# A fitted model's guesses for real and hypothetical materials

We ran ML-r²SCAN with hybrid band edges on an amorphous Y0.9La0.1O1.5/SiGe3 stack (remark: a learned potential made the glass; this method failed a lab check) and found that its electron barrier is 2.2 eV.